Predictions of a model fitted to DFT for real and hypothetical materials (not simulated directly)

ML-r2SCAN run on Li1 Pt1 S2 in P6_3/mmc finished: heat of formation = -0.8 eV atom⁻¹